# Estimates from a network trained on simulations for possibly hypothetical materials

ZrAuSnGa in Pmmm; ML-r2SCAN meta-GGA; calculated density: 10 g/cm³
Sr5Y5In2Pt4Au4 in P4/mmm; ML-r2SCAN meta-GGA; calculated density: 8.5 g/cm³
PdS in P63/mmc; ML-r2SCAN meta-GGA; bulk/shear modulus ratio: 4.8
Sr2La2MgSi3O12 in P21/c; ML-r2SCAN+SOC; magnitude of the valence-band spin splitting: 0.0 meV
Ni6BAs2 in P-62m; ML-r2SCAN meta-GGA; DOS at the Fermi level: 0.27 per eV per atom
Ba4SnP4 in P42/nmc; ML-r2SCAN meta-GGA; ε_ionic: 12
Ba5Mg11In3Au in P2; ML-r2SCAN meta-GGA; lowest principal unscreened plasma frequency: 1.7 eV
LaAlN2 in P4/mmm; ML-r2SCAN+rVV10; lowest plasmon energy: 11 eV
Cs6Li3Al2CrI18 in P21; ML-r2SCAN+SOC; magnitude of the valence-band spin splitting: 0.1 meV
Sr3YZr3 in Cmmm; ML-r2SCAN meta-GGA; interband ε2 at 2 eV: 15
RbCo2F6 in Imma; ML-r2SCAN+U; ΔE to next VB (same spin): 0.06 eV
Zn12Ge5SiO24 in P1; ML-r2SCAN+SOC; magnitude of the valence-band spin splitting: 0.0 meV